Estimates, from a fitted model

# ML-estimated bulk modulus [GPa]; ML-estimated average atomic volume [Å³]; ML-estimated total thermal conductivity [W/(cm K)]
Ge2NaNbO6 | 76 12.98 0.0246
LuAg3Sb2S7 | 49 21.9 0.00393
Y6In23Si | 59 24.4 0.311
ScO [Fm-3m] | 180 11.15 0.407
V0.68Cr0.32 | 190 13.23 0.446
TiMnGa [F-43m] | 120 14.80 0.083
Sn2Be2IrS2O12 | 51 13.00 0.0373
SePt7 [I4/mmm] | 240 15.37 0.148
BaV2Se6 | 30 25.7 0.0097
PtC | 230 11.67 0.254
FeCoCu | 150 11.71 0.69
BaCsF5H2Sr2 | 39 19.12 0.0120
La5Al17Fe4Sn6 | 90 20.2 0.073
CePr3Co3S11 | 76 19.90 0.0132
LuInRh2 | 160 17.32 0.68
Ba2V2Se3O13 | 43 15.28 0.0139
CrTeS4 | 34 21.1 0.0204
LaBAu | 100 19.42 0.099
Y2Ga4O9 | 180 11.46 0.083
Mn0.87Fe0.13O | 140 11.18 0.0415
Ga3Pb | 47 22.2 0.232
TiTaAlGe | 160 16.05 0.160
Mo5ZnB2 [I4/mcm] | 260 12.72 0.248
BaNiAsCl | 50 23.6 0.0426
AlGd [Pbcm] | 61 24.2 0.096
Mg2CuN2 | 100 12.14 0.077
Au0.7N0.3B | 110 12.47 0.123
AlDyMn2Si | 100 16.73 0.0458
NaCrSiO4 | 130 10.56 0.0409
CaCd(GeO3)2 [C2/c] | 100 12.85 0.0443
PrReMoO8 | 50 15.62 0.0167
CaCSiO5 | 100 10.70 0.0304